Neural-network predictions for materials that may not exist.

When NbTl2PdI3F6 (space group Amm2, orthorhombic) is calculated with ML-r2SCAN+rVV10, the me* is 2.1 m_0.
When barium tin sulfide (Ba2SnS5) (space group P2_1/c, monoclinic) is calculated with ML-r2SCAN+rVV10, the me* is 1.3 m_0.
When titanium tin fluoride (TiSnF6) (space group C2, monoclinic) is calculated with ML-r²SCAN, the me* is 13 m_0.
We ran ML-r2SCAN+rVV10 on C16H19FO (space group P2_1, monoclinic) and found that its me* is 7 m_0.
When CaAg2GeF8 (space group P2/m, monoclinic) is calculated with ML-r²SCAN, the me* is 0.6 m_0.
When strontium ruthenium hydride (SrRuH8) (space group I-4m2, tetragonal) is calculated with ML-r²SCAN, the me* is 1.0 m_0.
When FrBrClF (space group R3m, rhombohedral) is calculated with ML-r2SCAN+rVV10, the me* is 1.2 m_0.
We ran ML-r2SCAN+rVV10 on CsGa3HgSe2S3N (space group Cm, monoclinic) and found that its me* is 1.6 m_0.
We ran ML-r2SCAN+rVV10 on K3RbH4F8 (space group P-1, triclinic) and found that its me* is 0.6 m_0.
When Li2Si6Ni3Ag4O18 (space group R-3, rhombohedral) is calculated with ML-r²SCAN, the me* is 0.6 m_0.
We ran ML-r2SCAN+U on Mn2HfF8 (space group C2/m) and found that its me* is 0.7 m_0.
When indium cobalt oxide (InCo3O6) (space group C2/m, monoclinic) is calculated with ML-r2SCAN+U, the me* is 1.0 m_0.
We ran ML-r²SCAN on CaCd(SO4)2 (space group I-4m2, tetragonal) and found that its me* is 0.5 m_0.
When thallium gallium aluminum sulfide (Tl2GaAlS4) (space group I-4, tetragonal) is calculated with ML-r2SCAN+rVV10, the me* is 0.5 m_0.
When potassium sodium lanthanum oxide (KNaLa2O4) (space group Pm, monoclinic) is calculated with ML-r²SCAN, the me* is 0.8 m_0.
We ran ML-HSE06 + spin-orbit coupling on Y2Se2S (space group R-3m, rhombohedral) and found that its me* is 0.6 m_0.
When C6H5Cl3S (space group P-1, triclinic) is calculated with ML-r2SCAN+rVV10, the me* is 4 m_0.
We ran ML-r²SCAN on NaAgHg3Se2F5 (space group P-1, triclinic) and found that its me* is 6 m_0.
When FrAsH (space group P-6m2, hexagonal) is calculated with ML-r2SCAN+rVV10, the me* is 0.23 m_0.
When La4AsN2Te2 (space group P2_1, monoclinic) is calculated with ML-r2SCAN+rVV10, the me* is 4 m_0.
When SmCOB (space group Cm, monoclinic) is calculated with ML-r²SCAN, the me* is 0.7 m_0.
We ran ML-r2SCAN+U on MnCrMoO6 (space group C222) and found that its me* is 2.8 m_0.
When MnAu2I4Br4 (space group C2/m) is calculated with ML-r2SCAN+U+rVV10, the me* is 0.7 m_0.
We ran ML-r²SCAN on CaAg2SnS4 (space group C2/m) and found that its me* is 0.3 m_0.